Machine-learning estimates, not calculations

Crystal & Theory & Remark & Result \\
\hline
413 MAX phase AlTi$_4$N$_3$(0001)/tetragonal MoO$_2$(001) & estimated r2SCAN+rVV10 & - & work of interfacial separation 4.15 J/m² \\
P63/mmc PdTe(10-10) on Fm-3m SrF2(110) & estimated r2SCAN+rVV10 & this method failed a lab check: work of separation & work of interfacial separation 0.34 J/m² \\
tetragonal CdZnTe$_2$(001) [zincblende (100)]/tetragonal InGaSb$_2$(100) [zincblende (110)] & estimated r2SCAN+rVV10 & - & work of interfacial separation 0.49 J/m² \\
rhombohedral Ni$_3$C(01$\bar{1}$2)/monoclinic Pd$_5$B$_2$(100) & estimated r2SCAN+rVV10 & - & work of interfacial separation 3.69 J/m² \\
orthorhombic Fe$_3$C(010)/hexagonal Hf$_2$S(0001) & estimated r2SCAN+rVV10 & - & work of interfacial separation 3.86 J/m² \\
P4/nmm LaCuOS(001) on P42/m PdS(001) & estimated r2SCAN+rVV10 & - & work of interfacial separation 1.5 J/m² \\
γ-Ni(110)/tetragonal YPO$_4$(110) & estimated r2SCAN+rVV10 & this method failed a lab check: work of separation & work of interfacial separation 1.01 J/m² \\
orthorhombic YF$_3$(010)/cubic Mg$_3$NF$_3$(100) & estimated r2SCAN+rVV10 & - & work of interfacial separation 0.59 J/m² \\
NiAl(110) on a V-terminated cubic perovskite-type SrVO$_3$(001) substrate & estimated r2SCAN+rVV10 & this method has passed no lab check, and failed one on pairs that react & work of separation (WoS) 1.49 J/m² \\
C15 PrPt$_2$(111)/cubic Si(100) & estimated r2SCAN+rVV10 & this method failed a lab check: work of separation & work of interfacial separation 3.26 J/m² \\
Cmcm NbB(010) on I4/m Nb5Se4(110) & estimated r2SCAN+rVV10 & - & work of interfacial separation 2.83 J/m² \\
rock-salt NbN(100)/B1 ThSe(100) & estimated r2SCAN+rVV10 & - & work of interfacial separation 1.28 J/m² \\
cubic LaPb$_3$(100)/cubic Co$_2$MnGa(111) & estimated r2SCAN+rVV10 & - & work of interfacial separation 2.68 J/m² \\
Fe2P-type Pd$_2$Si(0001)/hexagonal La(0001) & estimated r2SCAN+rVV10 & - & work of interfacial separation 3.19 J/m² \\
Os(0001) on a Ti-terminated 211 MAX-type Ti$_2$GaC(0001) substrate & estimated r2SCAN+rVV10 & this method has passed no lab check, and failed one on pairs that react & work of separation (WoS) 5.77 J/m² \\
cubic PrH$_2$(111)/cementite-type Cr$_3$C(001) & estimated r2SCAN+rVV10 & - & work of interfacial separation 2.82 J/m² \\
Pnnm Pd2B(101) on R-3m NaHF2(01-12) & estimated r2SCAN+rVV10 & this method failed a lab check: work of separation & work of interfacial separation 0.38 J/m² \\
rhombohedral NdAlO$_3$(10$\bar{1}$4)/cubic LiCl(100) & estimated r2SCAN+rVV10 & - & work of interfacial separation 0.6 J/m² \\
monoclinic Ni$_3$Sn$_4$(100)/hexagonal Ti$_2$GaC(0001) & estimated r2SCAN+rVV10 & - & work of interfacial separation 3.84 J/m² \\
orthorhombic SrCaGe(001)/trigonal Hf$_2$N$_2$S(0001) & estimated r2SCAN+rVV10 & - & work of interfacial separation 1.03 J/m² \\
orthorhombic Pd$_3$S(001)/orthorhombic Rb$_2$ZnCl$_4$(010) & estimated r2SCAN+rVV10 & this method failed a lab check: work of separation & work of interfacial separation 0.48 J/m² \\
hcp Er(10$\bar{1}$0)/chalcopyrite CaGeN$_2$(001) & estimated r2SCAN+rVV10 & this method failed a lab check: work of separation & work of interfacial separation 3.2 J/m² \\
C2/m TaTe2(20-1) on P42/mnm CrO2(100) & estimated r2SCAN+rVV10 & - & work of interfacial separation 0.66 J/m² \\
B2 ThTe(110)/monoclinic Sr$_2$B$_2$O$_5$(001) & estimated r2SCAN+rVV10 & this method failed a lab check: work of separation & work of interfacial separation 1.33 J/m² \\
B1 HoN(100)/sulvanite-type Cu$_3$VSe$_4$(100) & estimated r2SCAN+rVV10 & - & work of interfacial separation 1.09 J/m² \\
tetragonal AgYTe$_2$(100)/scheelite-type CaWO$_4$(112) & estimated r2SCAN+rVV10 & - & work of interfacial separation 0.78 J/m² \\
body-centered cubic W(111)/hexagonal Ta$_5$N$_6$(0001) & estimated r2SCAN+rVV10 & - & work of interfacial separation 3.63 J/m² \\
A15 W(110)/trigonal Ti$_3$O(10$\bar{1}$1) & estimated r2SCAN+rVV10 & - & work of interfacial separation 4.82 J/m² \\
TiN(001) on a Si-terminated 312 MAX-type Ti$_3$SiC$_2$(0001) substrate & estimated r2SCAN+rVV10 & this method has passed no lab check, and failed one on pairs that react & work of separation (WoS) 1.8 J/m² \\
B2 YbIn(110)/cubic C(100) & estimated r2SCAN+rVV10 & this method failed a lab check: work of separation & work of interfacial separation 2.65 J/m² \\
FeB-type TiB(001)/cubic ScNiSb(100) & estimated r2SCAN+rVV10 & this method failed a lab check: work of separation & work of interfacial separation 3.65 J/m² \\
orthorhombic V$_2$B$_3$(010)/tetragonal Fe$_2$B(101) & estimated r2SCAN+rVV10 & - & work of interfacial separation 4.93 J/m² \\